Estimates, from a fitted model

ML-estimated Debye temperature [K]
Co<sub>0.8</sub>Mn<sub>1.2</sub>SiO<sub>4</sub> [#62] = 537
Cu<sub>3</sub>La<sub>3</sub>P<sub>4</sub> = 344
Mn<sub>7</sub>P<sub>4.8</sub>Ta<sub>1.2</sub>H<sub>4</sub>O<sub>24</sub> = 444
SnRuHf = 278
Sn<sub>1.01</sub>Pb<sub>0.99</sub>Pt = 171
MnTaHN<sub>3</sub> [#225] = 448
HoFe₂Si₁₀ = 610
Cu<sub>3</sub>TaTe<sub>3</sub>S = 211
Ca<sub>0.23</sub>Gd<sub>1.77</sub>CoO<sub>4</sub> = 394
Ta<sub>0.85</sub>W<sub>0.15</sub>Se<sub>2</sub> = 201
Sc<sub>0.95</sub>Ce<sub>0.05</sub> = 323
Pd<sub>4</sub>InLu [#216] = 237
Sn<sub>5</sub>IrEu = 204
BeSiP<sub>2</sub> = 657
P2Pd3Y = 271
Fe<sub>2</sub>KP<sub>2</sub> = 341
OsVEuO = 271
Ag<sub>5</sub>CaAs<sub>3</sub> [#63] = 202
Cu<sub>2</sub>Si<sub>5</sub>Te<sub>4</sub>Se<sub>2</sub>S<sub>6</sub> = 214
Mn<sub>2</sub>LuB<sub>2</sub>C = 500
Nb<sub>0.1</sub>V<sub>0.9</sub> = 357
DySiTe = 254
SrGe<sub>3</sub>Au = 258
LiGeSb2 = 223
Pb<sub>2</sub>NiEu = 163
Co<sub>1.4</sub>Ti<sub>2.6</sub> [#229] = 386
Tl0.99In0.01 = 78.1
Pr(Sb₃Cu)₄ = 235
GaFe<sub>2</sub>Nb = 494
Rh<sub>2</sub>SnC = 304
Ta2In2Co3 [R3m] = 328
ZnNiSn = 301